# Neural-network predictions

Task: estimate the ML-HSE result for KBrO3 in R3m.
Answer: electronic contribution to the dielectric constant 2.65

Q: What does ML-r2SCAN+rVV10 give for the Sr(111)–C-terminated WC(0001) interface (remark: this method failed a lab check)?
A: The work of separation is 3.43 J/m^2.

Q: What does ML-HSE06 + SOC give for In₀.₅Ga₀.₅P/Al₀.₈₇₅Ga₀.₁₂₅As on a (110) Si substrate (remark: this method failed a lab check)?
A: The conduction band step from In₀.₅Ga₀.₅P to Al₀.₈₇₅Ga₀.₁₂₅As is -0.15 eV.

Q: What does ML-r2SCAN+rVV10 with HSE06 band edges give for Na₄OI₂(001) on a ZnSiAs₂(110) substrate?
A: The valence band step from ZnSiAs₂ to Na₄OI₂ is -0.27 eV.